{"formula": "Al3S", "sg": "Pnma", "xc": "ML-r²SCAN", "resistivity at 300 K [μΩ cm]": 23.8}
{"formula": "CeHfS12Tb6", "sg": "P2/m", "xc": "ML-r²SCAN", "resistivity at 300 K [μΩ cm]": 89}
{"formula": "InRhY", "sg": "P-62m", "xc": "ML-r²SCAN", "resistivity at 300 K [μΩ cm]": 62}
{"formula": "Al2Si2Sr3", "sg": "Immm", "xc": "ML-r²SCAN", "resistivity at 300 K [μΩ cm]": 57}
{"formula": "ordered Cd0.25Zn0.75", "sg": "P63/mmc", "xc": "ML-r²SCAN", "resistivity at 300 K [μΩ cm]": 7.5}
{"formula": "Hf2Te5", "sg": "R-3m", "xc": "ML-GGA-PBEsol", "resistivity at 300 K [μΩ cm]": 63}
{"formula": "CoNi3", "sg": "I4/mmm", "xc": "ML-r²SCAN", "resistivity at 300 K [μΩ cm]": 2.38}
{"formula": "Li3In6AsPd3", "sg": "P-3m1", "xc": "ML-r²SCAN", "resistivity at 300 K [μΩ cm]": 18.1}
{"formula": "Bi6La5", "sg": "Cmmm", "xc": "ML-r²SCAN", "resistivity at 300 K [μΩ cm]": 98}
{"formula": "BaCa4Zn2", "sg": "Cmmm", "xc": "ML-GGA-PBEsol", "resistivity at 300 K [μΩ cm]": 42.1}
{"formula": "Al7O9Sr", "sg": "P4/mmm", "xc": "ML-r²SCAN", "resistivity at 300 K [μΩ cm]": 27.7}
{"formula": "Mg3Rh2Si", "sg": "Fd-3m", "xc": "ML-GGA-PBEsol", "resistivity at 300 K [μΩ cm]": 35.9}